Crystal  Space group  Theory  Predicted E_gap [eV]
K2PdSi5S12  P2221  ML-DD-r2SCANH with spin-orbit coupling  3.4
Ge₇O₁₆Ti  P2, No. 3  ML-DD-r2SCANH with spin-orbit coupling  7.0
O₉Sc₂SrTa₂  C2/m, No. 12  ML-HSE  4.7
GdP₅  P2₁/m, No. 11  ML-HSE  0.6
Zn24TaV15O64  Cm  ML-HSE  4.4
BaGa₄Ge₂RaSi₂  I4/mmm, No. 139  ML-HSE  0.0
F₇OSb  Pm, No. 6  ML-HSE  5.1
Se₉Ta₂  C2/c, No. 15  ML-HSE  1.3
Sn4OF6  P63mc  ML-HSE  4.2
Br₃Cl₉Ga₄Tc₂  P1̄, No. 2  ML-HSE  2.0
ScNbO₄ (scandium niobate)  I4₁/a, No. 88  ML-HSE  5.0
Cl₂EuH₂Sr  P4mm, No. 99  ML-HSE  2.8
O₂₀Pb₃Si₇  Cmmm, No. 65  ML-HSE  2.7
O₁₆Sr₂Zr₇  I4₁/a, No. 88  ML-PBE0  6.4
Cs2Np2PuTe6  C2/m  ML-HSE  0.3
Br₆Cs₃Y  C2/c, No. 15  ML-HSE  5.5
C₄H₁₁N₉O₈  P1̄, No. 2  ML-HSE  3.2
Lu₂O₇Sn₄  P2₁, No. 4  ML-HSE  2.2
Eu₂S₃SeTe₄Y₄  Cccm, No. 66  ML-HSE  1.2
MoO₆PtU  P3̄1c, No. 163  ML-HSE  0.9
CrIr₃Li₃Ni₃V₂  P4/mmm, No. 123  ML-HSE  0.0
Ba3Sb2O8  R-3m  ML-HSE  4.8
Ac₃La₃Sb₂Se₈Sr₂  Cm, No. 8  ML-HSE  1.1
Bi₂O₆S  P2₁, No. 4  ML-DD-r2SCANH  5.0